ML-r2SCAN+rVV10 predicts that Al2RhS5 in P21/m, #11 has a ΔEf of -0.9 eV/atom.
ML-HSE06 gives Co3V2O8 in R-3m a predicted bandgap of 3.3 eV.